Estimated by a model fitted to DFT

CuAu3(110) [Pm-3m] with a MoB2(10-14) [R-3m] overlayer by ML-estimated r2SCAN+rVV10 => work of interfacial separation 2.7 J/m²
SiO2(001) [I-42d] with a WN(0001) [P-6m2] overlayer by ML-estimated r2SCAN+rVV10 (remark: this method failed a lab check: work of separation) => work of interfacial separation 2.3 J/m²
PdCoO2(01-12) [R-3m] with a Cu(110) [Fm-3m] overlayer by ML-estimated r2SCAN+rVV10 => work of interfacial separation 2.1 J/m²
NbO(100) [Pm-3m] with a Cr(111) [Im-3m] overlayer by ML-estimated r2SCAN+rVV10 => work of interfacial separation 3.6 J/m²
TaTe2(20-1) [C2/m] with a TaC(100) [Fm-3m] overlayer by ML-estimated r2SCAN+rVV10 => work of interfacial separation 1 J/m²
Fd-3m LaRh2(110) on F-43m GaSb(110) by ML-estimated r2SCAN+rVV10 (remark: this method failed a lab check: work of separation) => work of interfacial separation 2.3 J/m²
P-3m1 MgCl2(0001) on Cmm2 V2MoO8(010) by ML-estimated r2SCAN+rVV10 => work of interfacial separation 0.2 J/m²
Cu(001) bonded to NiGe(210) by ML-estimated r2SCAN+rVV10 (remark: this method has passed no lab check, and failed one on pairs that react) => work of separation (WoS) 2.6 J/m²
Rh(001) on KCl(110) (rock salt structure) by ML-estimated r2SCAN+rVV10 (remark: this method failed a lab check: a work of adhesion's change between two substrates) => work of separation (WoS) 0.7 J/m²
Pm-3m LaPb3(100) on Cmc21 SrBi2Ta2O9(100) by ML-estimated r2SCAN+rVV10 (remark: this method failed a lab check: work of separation) => work of interfacial separation 1.8 J/m²
AgTaF6(001) [P4_2/mcm] with a W(100) [Pm-3n] overlayer by ML-estimated r2SCAN+rVV10 (remark: this method failed a lab check: work of separation) => work of interfacial separation 1.7 J/m²
Cu3NbS4(100) [P-43m] with a TiN(100) [Fm-3m] overlayer by ML-estimated r2SCAN+rVV10 (remark: this method failed a lab check: work of separation) => work of interfacial separation 1 J/m²